Approximate values from a learned model for known or invented materials (not calculations)

Calculations on strontium-site vanadium in strontium nitride (Ia$\bar{3}$) with ML-HSE06 (remark: further charges may be stable) yield a (0/+) level relative to the valence band maximum of 1.62 eV.
With ML-HSE06, we obtain for interstitial Cu in Cu3TaTe4 (P-42m) (remark: further charges may be stable) a (0/+) level relative to the valence band maximum of 1.32 eV.
Calculations on Ca$_{i}$ in BaC$_2$CaO$_6$ (R$\bar{3}$) with ML-HSE06 (remark: further charges may be stable) yield a (0/+) level relative to the valence band maximum of 4.43 eV.
Calculations on H$_{i}$ in As$_2$Ba$_2$Sn (P2$_1$/c) with ML-DD-RSH-CAM (remark: further charges may be stable) yield a (0/+) level relative to the valence band maximum of 0.46 eV.
With ML-HSE06, we obtain for V$_{N}$ in lanthanum tantalum oxynitride (Ima2) (remark: further charges may be stable) a (0/+) level relative to the valence band maximum of 2.00 eV.
Calculations on Cr$_{In}$ in In$_3$O$_4$P (P6$_3$) with ML-DD-RSH-CAM (remark: further charges may be stable) yield a (0/+) level relative to the valence band maximum of 0.40 eV.
Calculations on V$_{N}$ in AsMg$_2$N$_3$ (C2/m) with ML-HSE06 (remark: further charges may be stable) yield a (0/+) level relative to the valence band maximum of 2.75 eV.
With ML-r²SCAN with HSE06 band edges, we obtain for F$_{O}$ in La$_2$MoO$_6$ (I4$_1$/acd) (remark: further charges may be stable) a (0/+) level relative to the valence band maximum of 3.12 eV.
Calculations on N$_{S}$ in lead(II) sulfide (Fm$\bar{3}$m) with ML-DD-RSH-CAM (remark: further charges may be stable) yield a (0/+) level relative to the valence band maximum of 0.01 eV.
Calculations on O vacancy in SrAgO2 (P63/mmc) with ML-HSE06 (remark: further charges may be stable) yield a (0/+) level relative to the valence band maximum of 0.79 eV.
With ML-DD-RSH-CAM, we obtain for Ti$_{Y}$ in yttrium oxyfluoride (P4/nmm) (remark: further charges may be stable) a (0/+) level relative to the valence band maximum of 4.18 eV.
Calculations on Zn on N's site in Ba2ZnN2 (I4/mmm) with ML-HSE06 (remark: further charges may be stable) yield a (0/+) level relative to the valence band maximum of 1.15 eV.
With ML-HSE06, we obtain for La$_{Sr}$ in CoO$_6$Sr$_2$Ta (Fm$\bar{3}$m) (remark: further charges may be stable) a (0/+) level relative to the valence band maximum of 3.31 eV.
With ML-DD-RSH-CAM, we obtain for C$_{O}$ in AlFeO$_4$Zn (Cmcm) (remark: further charges may be stable) a (0/+) level relative to the valence band maximum of 2.66 eV.
With ML-r²SCAN with HSE06 band edges, we obtain for copper-site vanadium in BeCu$_2$GeS$_4$ (Pmn2$_1$) (remark: further charges may be stable) a (0/+) level relative to the valence band maximum of 1.37 eV.
Calculations on V$_{O}$ in KORb (Pnma) with ML-HSE06 (remark: further charges may be stable) yield a (0/+) level relative to the valence band maximum of 2.60 eV.